Q: What does ML-r2SCAN+U and HSE06 give for monoclinic AgFe(SO4)2 (C2/m)?
A: The IR intensity of the most intense mode is 3288 km/mol.

Q: What does ML-DFT (r2SCAN) give for tetragonal Ni2Pd4CuAu (P4/mmm)?
A: The Debye temperature θ_D is 297 K.